crystal & symmetry & method & remark & result \\
\hline
tetragonal Cs$_{8}$(TiO$_{2}$)(Ti$_{3}$)$_{7}$ & #101 & ML-r2SCAN & - & predicted electronic band gap 0.00 eV \\
ZrSi/β-Ga$_{2}$O$_{3}$ (001) interface & - & ML-r2SCAN with HSE06 band edges & this method failed a lab check & n-type barrier height -0.01 eV \\
orthorhombic BaTiN₂(110) surface & Cmce & ML-r2SCAN & - & valence band maximum below the vacuum level 2.59 eV \\
orthorhombic SrAg$_{2}$GeS$_{4}$ & #40 & ML-r2SCAN & - & static ε$_{r}$ 11.6 \\